Estimated by a model fitted to DFT

orthorhombic Rh₂O₃(010)/orthorhombic GdAlO₃(100)
functional: estimated r2SCAN+rVV10
interface separation energy: 2.97 J/m^2

W(111) (Im-3m)/cubic TiTc(111)
functional: estimated r2SCAN+rVV10
interface separation energy: 8.31 J/m^2

P-421m BaSe3(100) on P42/ncm AuI(001)
functional: estimated r2SCAN+rVV10
interface separation energy: 0.21 J/m^2

cubic ScPt(110)/cubic VN(100)
functional: estimated r2SCAN+rVV10
interface separation energy: 2.08 J/m^2

TaN(10-11) (P-62m)/orthorhombic SrGd₂O₄(001)
functional: estimated r2SCAN+rVV10
remark: this method failed a lab check: work of separation
interface separation energy: 2.11 J/m^2

cubic V(100)/cubic Li(110)
functional: estimated r2SCAN+rVV10
interface separation energy: 1.87 J/m^2

cubic Ir(111)/tetragonal LaOF(100)
functional: estimated r2SCAN+rVV10
remark: this method failed a lab check: work of separation
interface separation energy: 1.09 J/m^2

orthorhombic ZrSi₂(001)/orthorhombic HfGe₂(010)
functional: estimated r2SCAN+rVV10
interface separation energy: 2.59 J/m^2